Crystal	Symmetry	Case	Theory	Remark	Result
PtNi$_{2}$Pd	P4$_{2}$/mmc	(1 1 2) slab	ML-r2SCAN	-	WF 4.93 eV
amorphous SiO$_{2}$/HfO$_{2}$ with a mixed-oxide dipole layer (75% Ga, 25% U)	-	-	ML-r2SCAN	a learned potential made the glass; this method failed a lab check; the HfO2 is largely crystalline	threshold voltage shift 0.070 V
PbWO$_{4}$(001) with an Ag(111) overlayer	-	-	ML-r2SCAN+rVV10 with HSE06 band edges	-	barrier height Φ$_{Bn}$ 1.20 eV
PtGeSe	Pca2$_{1}$	Br incorporated on the Se sublattice (BrSe)	ML-HSE06	further charges may be stable	transition level ε(0/-) measured from the VBM 1.01 eV
InNi$_{2}$S$_{3}$	Cc	-	ML-r2SCAN	-	modulus of elasticity in shear 25.1 GPa
Sr$_{2}$Ge$_{2}$O	Pnma	(0 0 1) slab	ML-RPBE	-	RPBE adsorption energy of N 0.73 eV
Co5Ru3	P63/mcm	(0001) surface	ML-RPBE	-	RPBE E$_{ad}$(CO) -1.69 eV
NaCl-type NaH(100) covered by orthorhombic Li$_{2}$PdO$_{2}$(011)	-	-	ML-r2SCAN+rVV10 with HSE06 band edges	-	valence-band edge of Li$_{2}$PdO$_{2}$ above that of NaH 0.19 eV
In$_{6}$ZnAs$_{4}$Se$_{4}$	P-42m	-	ML-r2SCAN+rVV10	-	ΔH$_{f}$ -0.52 eV/atom
NiRh/a-Al$_{2}$O$_{3}$ interface	-	-	ML-r2SCAN	a learned potential made the glass; this method failed a lab check	Φ$_{m}$,eff 4.63 eV
BiSr	Fm-3m	-	ML-r2SCAN	-	bulk modulus K 31.2 GPa
Ti$_{4}$V$_{2}$Cu$_{6}$Ge$_{4}$Au	P4/m	-	ML-r2SCAN	-	ΔH$_{f}$ -0.34 eV/atom
K$_{2}$SH$_{2}$Se	Pm	-	ML-HSE06	-	estimated energy band gap 4.15 eV
FrCs$_{6}$Hg$_{3}$Po$_{4}$Au	C222$_{1}$	-	ML-r2SCAN+rVV10	-	estimated energy band gap 1.64 eV
InZn$_{2}$Sc$_{8}$	C2/m	neutral Zn vacancy (VZn), in the zinc-rich limit	ML-PBEsol	-	formation enthalpy 2.07 eV
BiZnMn$_{4}$Te$_{2}$	C2/m	-	ML-r2SCAN	-	electrical resistivity at 300 K 87 micro-ohm cm
hexagonal NbN(10-10)/cubic SnF$_{3}$(100)	-	-	ML-r2SCAN+rVV10 with HSE06 band edges	this method failed a lab check	barrier height Φ$_{Bn}$ 1.81 eV
Pd alloyed with Se (T = 700 K)	-	-	ML-r2SCAN	-	free energy change per solute atom on segregation from the bulk to grain boundaries -0.71 eV
InGaP (In content 81.25%)/Al$_{0.75}$Ga$_{0.25}$As$_{0.875}$P$_{0.125}$ on InP(001)	-	-	ML-HSE06 + SOC	this method failed a lab check	conduction-band edge of Al$_{0.75}$Ga$_{0.25}$As$_{0.875}$P$_{0.125}$ above that of In$_{0.8125}$Ga$_{0.1875}$P 0.30 eV
Sn$_{6}$Fe$_{2}$AlY$_{9}$	Pnma	(0 1 3) slab	ML-r2SCAN+rVV10	-	E$_{surf}$ 1.31 J/m²
SnCrInF$_{6}$	P3m1	-	ML-r2SCAN+U+rVV10	-	ΔH$_{f}$ -2.51 eV/atom
Ga$_{4}$RbGe$_{8}$	P-3m1	-	ML-r2SCAN	-	modulus of elasticity in shear 32.5 GPa
EuRbO$_{2}$	P6$_{3}$/mmc	-	ML-r2SCAN	-	m$_{e}$* 7.9 mₑ
Ga$_{6}$InMg$_{2}$	Immm	(0 0 1) slab	ML-r2SCAN	-	WF 4.05 eV